The following values are all machine-learning estimates of the named functional's results, rather than calculations or measurements. Some random noise has been added.

The short answer is that the ML-HSE06 neutral-interstitial binding energy for the complex formed when an extra Au atom between lattice sites joins a vacancy with four Sb on neighbouring lattice sites in silicon is 2.4 eV.
Method: ML-r2SCAN; property: energy of segregation (dopant at the optimal interface site minus dopant in the semiconductor); structure: the Al_i defect at the buried interface of amorphous Nb0.9Ti0.1O2.45-covered SiGe(001) (remark: an idealized interface; a learned potential made the glass); value: -5.8 eV.
Here the film-substrate work of separation (including relaxation, with the impurity remaining on the surface where it is more stable) for Ru(0001) on SiO2(101) (α-cristobalite structure) with 6.1 C atoms per square nanometre between them (remark: this method failed a lab check: a work of adhesion's change between two substrates) is given by ML-r2SCAN+rVV10 as 0.62 J/m².
ML-HSE06 puts the pair binding energy for interstitial Ru adjacent to C substituting for Sb in zinc-blende GaSb (remark: all defects neutral) at 1.2 eV.
